Approximate values from a learned model (not simulated directly).

crystal, space group, case, functional, remark, result
"non-crystalline Mg-Si-Ti-O-N (cation ratio Mg:Si:Ti = 36:34:30, N/(N+O) = 0.26)", -, -, ML-r²SCAN, a learned potential made the glass, formation energy -2.45 eV/atom
Ba3RaMn4Bi4O24, "P-31c, #163", -, ML-r²SCAN, without LO-TO splitting, highest zone-center phonon 794 cm⁻¹
NaLa2IrO6, P21/c, -, ML-r²SCAN, -, static dielectric constant 20.6
Nb2B3(010) (Cmcm) on a Si(111) (Fd-3m) substrate, -, -, ML-r2SCAN+rVV10, this method failed a lab check, work of separation 3.63 J/m²
Mg(10-10)/ML SnS, -, -, ML-r2SCAN+rVV10 with HSE06 band edges, this method failed a lab check, electron barrier 0.55 eV
Ti(0001) in contact with B-type pentoxide-structured Nb2O5(111), -, -, ML-r2SCAN+rVV10 with HSE06 band edges, -, electron barrier 0.33 eV
Ra4Mn2Nb2Co3O16, "P31c, #159", for T = 300 K, ML-r2SCAN+U, -, isotopically pure lattice thermal conductivity 2.80 W/(m K)
LaPt2In, "Fm-3m, #225", -, ML-r²SCAN, -, bulk modulus 110 GPa